Learned estimates of DFT results (not calculations)

| compound | symmetry | system | functional | remark | result |
|---|---|---|---|---|---|
| interface of In0.875Al0.125As0.0625P0.9375 with InAs on a (001) AlAs0.625Sb0.375 substrate | - | - | ML-HSE06 with spin–orbit coupling | this method failed a lab check | valence-band offset (first layer minus the second layer) -0.6 eV |
| Ba8Hf3Ir4O24 | Fm-3m | - | ML-r2SCAN | - | formation energy from the elements -2.6 eV per atom |
| WS2 | P63/mmc | Se on S's site, in the growth that favours it most | ML-r2SCAN+rVV10 with HSE06 band edges | further charges may be stable | energy of defect formation with the Fermi level at the gap centre 0.0 eV |
| orthorhombic Cu2MgSiSe4(010) covered by hexagonal CdSe(10-10) | - | - | ML-r2SCAN+rVV10 with HSE06 band edges | - | valence-band offset (film minus the substrate) -0.3 eV |
| amorphous Ti61Al18Nb16C5 oxide | - | - | ML-r2SCAN+rVV10 | a learned potential made the glass | energy of formation from the elements -3.2 eV per atom |
| orthorhombic LaFeO3(100) on top of hexagonal YCuO2(10-10) | - | - | ML-r2SCAN+rVV10 | this method failed a lab check | ideal work of separation (W_sep) 1.4 J m⁻² |
| C6H6Cl2OsN2O2 | C2/c | (100) face, from the bulk band edges | ML-r2SCAN+rVV10 | - | E_vac − E_VBM 5.1 eV |
| TiAl(101) on ZrSiO4(101) (zircon structure) | - | - | ML-r2SCAN+rVV10 with HSE06 band edges | - | electron barrier height 2.0 eV |
| AlAgPd4 | P4/mmm | - | ML-r2SCAN | - | estimated energy gap 0.0 eV |
| InZn2CuS4 | I-42m | Mg at the In position | ML-r2SCAN with HSE06 band edges | further charges may be stable | trap level E_t − E_v (-/0) 0.2 eV |
| CuZnRa2Si4S12 | P1 | (2-12) face, from the bulk band edges | ML-r2SCAN | - | E_vac − E_VBM 6.0 eV |
| amorphous SiO2/HfO2 with an oxide layer of Ce, at 10.9×10¹⁴ cations/cm² | - | - | ML-r2SCAN | a learned potential made the glass; this method failed a lab check; the HfO2 is largely crystalline | threshold voltage shift ΔV_th -0.49 V |
| InAsOS2 | P4/nmm | - | ML-HSE06 | - | estimated energy gap 0.3 eV |
| Rb2CuF4 | Cmce | - | ML-r2SCAN+U+rVV10 | - | estimated energy gap 2.8 eV |
| interface of In0.5625Ga0.4375As0.1875P0.8125 with In0.8125Ga0.1875As0.5P0.5 on a (001) InP substrate | - | - | ML-HSE06 with spin–orbit coupling | this method failed a lab check | valence-band offset (first layer minus the second layer) 0.0 eV |
| InNb6Ta | R-3m | (01-12) face | ML-r2SCAN | - | workfunction 3.9 eV |
| Nb | P6/mmm | dilute Ga solute | ML-r2SCAN | - | impurity solution energy relative to its pure element -0.9 eV |
| CaTiAu | Pnma | Au migration by the interstitial mechanism, path: the easiest | ML-r2SCAN on a learned potential's paths | - | migration barrier E_m 0.6 eV |
| C7H5CdN3S2 | P21/c | N monovacancy | ML-HSE06 | further charges may be stable | trap level E_t − E_v (0/+) 2.0 eV |
| Hf3InS6 | P-31m | - | ML-r2SCAN+rVV10 | - | estimated energy gap 0.0 eV |
| GaPtY | P-62m | (30-32) face | ML-r2SCAN | - | workfunction 3.6 eV |
| interface of In0.3125Ga0.6875As0.5P0.5 with InP on a (001) In0.25Al0.75As substrate | - | - | ML-HSE06 with spin–orbit coupling | this method failed a lab check | valence-band offset (first layer minus the second layer) 0.2 eV |
| InSiSe | R-3m | As at the Se position | ML-HSE06 | further charges may be stable | trap level E_t − E_v (-/0) 0.1 eV |
| monoclinic HfS3(001) on top of orthorhombic BeSiN2(010) | - | - | ML-r2SCAN+rVV10 | this method failed a lab check | ideal work of separation (W_sep) 0.4 J m⁻² |